Approximate values: calculated results with some random noise added.

For the interface segregation energy with respect to a bulk-like site in Si$_{0.75}$Ge$_{0.25}$ for Cu_i at the Si$_{0.75}$Ge$_{0.25}$/Si(110) heterointerface (1.19 x 10^14 cm^-2) (remark: the alloy is an ordered stand-in), the approximate HSE06 value is -0.12 eV.
The approximate HSE06 data give the interface segregation energy with respect to a bulk-like site in AlAs for Fe replacing Al or Ga at the interface of AlAs grown on GaAs(001) (1.56 x 10^14 cm^-2) as about -0.05 eV.
Approximate r2SCAN puts the interface segregation energy with respect to a bulk-like site in Si$_{0.5}$Ge$_{0.5}$ for Be_Ge or Be_Si at the Si$_{0.5}$Ge$_{0.5}$/Si(110) interface (1.19 x 10^14 cm^-2) (remark: the alloy is an ordered stand-in) at about 0.09 eV.
In this work, the interface segregation energy with respect to a bulk-like site in Al$_{0.5}$Ga$_{0.5}$As for Ge replacing Al or Ga at the interface of Al$_{0.5}$Ga$_{0.5}$As grown on GaAs(001) (1.56 x 10^14 cm^-2) at the approximate r2SCAN level is about 0.04 eV.
Our approximate r2SCAN estimate of the interface segregation energy with respect to a bulk-like site in GaAs for Si replacing Al or Ga at the interface of AlAs grown on GaAs(001) (1.56 x 10^14 cm^-2) is 0.0 eV.
Note that the approximate r2SCAN interface segregation energy with respect to a bulk-like site in Al$_{0.25}$Ga$_{0.75}$N for Bi incorporated on the N sublattice at the Al$_{0.25}$Ga$_{0.75}$N-on-GaN(0001) interface (2.85 x 10^14 cm^-2) is about -0.5 eV.
The entry for Bi_Ge or Bi_Si at the Si$_{0.5}$Ge$_{0.5}$/Si(110) interface (1.19 x 10^14 cm^-2) (remark: the alloy is an ordered stand-in) records the approximate HSE06 interface segregation energy with respect to a bulk-like site in Si$_{0.5}$Ge$_{0.5}$ as -0.04 eV.
The approximate r2SCAN data give the E$_{seg}$ (from bulk Ge) for Br_i at the GaAs/Ge(110) heterointerface (1.46 x 10^14 cm^-2) (remark: another sort of site lies lower) as -0.31 eV.
The short answer is that the approximate r2SCAN interface segregation energy with respect to a bulk-like site in GaN for Zn replacing Al or Ga at the interface of AlN grown on GaN(0001) (2.85 x 10^14 cm^-2) is about 0.00 eV.
Result for the Si-on-Si$_{0.75}$Ge$_{0.25}$(001) heterojunction with Ga incorporated on an interfacial Ge or Si lattice site (0.83 x 10^14 cm^-2) (remark: the alloy is an ordered stand-in), approximate r2SCAN level, interface segregation energy with respect to a bulk-like site in Si$_{0.75}$Ge$_{0.25}$: 0.04 eV.
If approximate HSE06 is used for Bi replacing As or P at the interface of In$_{0.5}$Al$_{0.5}$As grown on InP(001) (1.43 x 10^14 cm^-2), the resulting interface segregation energy with respect to a bulk-like site in In$_{0.5}$Al$_{0.5}$As is -0.11 eV.
We report the approximate r2SCAN interface segregation energy with respect to a bulk-like site in Si$_{0.75}$Ge$_{0.25}$ for the Si-on-Si$_{0.75}$Ge$_{0.25}$(001) heterojunction with Te incorporated on an interfacial Ge or Si lattice site (1.66 x 10^14 cm^-2) (remark: the alloy is an ordered stand-in) as -0.1 eV.
Approximate r2SCAN | InAs on GaSb(001) with Cu incorporated interstitially at the interface (1.33 x 10^14 cm^-2) | interface segregation energy with respect to a bulk-like site in InAs | about 0.00 eV
The predicted E$_{seg}$ (from bulk Si) for Te_Ge or Te_Si at the Si$_{0.5}$Ge$_{0.5}$/Si(001) interface (0.84 x 10^14 cm^-2) (remark: the alloy is an ordered stand-in), using approximate r2SCAN, is 0.1 eV.
